Estimates, from a fitted model

Columns: ML-estimated hardness [GPa]; ML-estimated thermal conductivity [W/m·K]
CaS₆ | 1.21, 1.93
Ti₅C₆W | 32.7, 29.5
K₄HfSrS₅ | 1.46, 0.97
FePtCuCr | 3.32, 18.6
Pt₅S₄ | 6.5, 17.0
Ni₀.₀₈Si₀.₉₂ | 9.3, 24.7
Sr3Nd3Zn2Ag3S11 | 2.64, 0.93
BaSrGe (Pnma) | 1.49, 0.78
Ti0.41La0.41Ta0.1Al1.08 | 5.4, 3.12
HfNbVPbSc (Im-3m) | 3.89, 8.7
WGe₃ | 7.1, 13.5
ScMg₃ | 1.15, 48.0
ScIr₃ | 3.48, 37.9
Sc₃Al₅O₁₂ | 16.5, 10.8
Nd₂CoC₂ | 6.6, 3.95
NiGdS | 4.15, 8.0